Surrogate-model predictions

β-Ga2O3 in C2/m, Zr at a site normally held by Ga with a single N interstitial as its nearest neighbour / ML-predicted HSE06 (remark: shallow levels aren't counted) / CBM-referenced depth of ε(+1/0): 2.15 eV
3C-SiC, Cl_C substitution paired with a manganese atom at an interstitial site / ML-estimated HSE06 / energy lowering upon pairing, Cl_C(+3) + Mn_i(+1) → Cl_C–Mn_i(+4): -1.44 eV
alpha-Al2O3 in R-3c, Lu substituting for Al adjacent to a vacancy on the Al sublattice / ML-HSE06 (remark: shallow levels aren't counted) / +2/+1 charge-state transition energy above the VBM: 0.66 eV
monoclinic HfO2 in P21/c, single Si atom replacing Hf immediately neighbouring the Be-on-Hf substitution / estimated HSE06 (remark: shallow levels aren't counted) / transition level for 0/-2 relative to the VBM: 1.62 eV